ML estimates for known or invented materials:

| Crystal | Space group | System | Theory | Remark | Result |
|---|---|---|---|---|---|
| S impurity in W at T = 750 K | - | - | ML-DFT (r2SCAN) | - | free energy of solute segregation to grain boundaries -2.9 eV |
| Sc4As3 | P21 | - | ML-PBEsol + SOC | - | resistivity ρ at 300 K 118 uOhm cm |
| C16H14O4S | P-1, No. 2 | - | ML-r2SCAN+rVV10 | - | valence-band hole effective mass 10 m0 |
| monolayer GaSe on a WSi2(110) electrode | - | - | ML-r2SCAN+rVV10 | - | unrelaxed separation energy per unit area 0.6 J/m² |
| C15H17ClO | P21 | - | ML-DFT (r2SCAN) | - | r2SCAN-BTE orientationally averaged lattice thermal conductivity at 300 K in the isotopically pure limit 1.3 W/mK |
| Pnma SrGd2O4(001) on Cmme Pb2OClF(010) | - | - | ML-r2SCAN+rVV10 | this method failed a lab check | W_sep 0.6 J/m² |
| glassy Zr-P-Hf-O (cation ratio Zr:P:Hf = 68:25:7) | - | - | ML-r2SCAN+rVV10 | a learned potential made the glass | density (d) 4.9 g/cc |
| KPoOsCl7 | Pmmn | - | ML-r2SCAN+rVV10 | - | electron band mass 4 m0 |
| TiPt3(110) surface | Pm-3m, No. 221 | - | ML-DFT-PBEsol | - | workfunction 4.8 eV |
| La2Pd9Al16 | Immm, No. 71 | - | ML-DFT-PBEsol | - | heat of formation -0.8 eV/atom |
| Cs10ZnSn4Ge4Au | Fddd, No. 70 | - | ML-DFT (r2SCAN) | - | electron band mass 1.0 m0 |
| NaYZrS4 | P2/m | - | ML-HSEsol | without LO-TO splitting | top zone-centre optical mode 333 cm-1 |
| β-AlIn0.5Ga0.5O3/β-Al0.5Ga1.5O3, strained to β-Ga2O3 (010) | - | - | an ML model of a dielectric-dependent hybrid + SOC | this method failed a lab check | valence-band edge of β-AlIn0.5Ga0.5O3 above that of β-Al0.5Ga1.5O3 -0.1 eV |
| NiPd11Zn4 | P-42m, No. 111 | - | ML-DFT (r2SCAN) | - | shear modulus of elasticity 47 GPa |
| Be3Ga2As4 | C2/c, No. 15 | gallium antisite on the beryllium site, under the most favorable growth conditions for the defect | ML-r2SCAN with HSE06 band edges | further charges may be stable | energy of defect formation with the Fermi level at the gap centre 0.7 eV |
| Mg3InRh2W(001) surface | P2_1/m, No. 11 | - | ML-DFT (r2SCAN) | - | workfunction 3.7 eV |
| P63/mmc K3P(10-10) on P42/mnm SnO2(110) | - | - | ML-r2SCAN+rVV10 | this method failed a lab check | W_sep 1.1 J/m² |
| TmAgMo2O8 | P2/c, No. 13 | - | ML-DFT (r2SCAN) | - | heat of formation -2.3 eV/atom |
| Cd2SF2 | P-3m1, No. 164 | - | ML-DFT (r2SCAN) | - | electron band mass 0.26 m0 |
| Ga(010) bonded to ZrO2-terminated BaZrO3(001) | - | - | ML-r2SCAN+rVV10 | this method failed a lab check | W_sep 0.9 J/m² |
| spinel MgIn2Se4 | - | neodymium atom occupying an indium lattice site, under the most favorable growth conditions for the defect | ML-r2SCAN with HSE06 band edges | further charges may be stable | energy of defect formation with the Fermi level at the gap centre 0.7 eV |
| glassy Ga43.3O40.3N16.4 | - | - | an ML model of a learned potential | - | mass per unit volume 4.4 g/cc |
| R-3m BaGeF6(11-20) on R-3m NaLuS2(0001), fit 2 | - | - | ML-r2SCAN+rVV10 | this method failed a lab check | W_sep 0.3 J/m² |
| glassy Sn-Ga-Ti-In-O (cation ratio Sn:Ga:Ti:In = 54:19:17:10) | - | - | ML-r2SCAN with HSE06's shift | a learned potential made the glass; this method failed a lab check | predicted Tauc band gap 3.1 eV |